Surrogate-model predictions

According to ML-r2SCAN+rVV10, the trigonal BaMg₂P₂(101̄1)/cubic BN(110) interface has an ideal work of separation of 0.66 J/m2.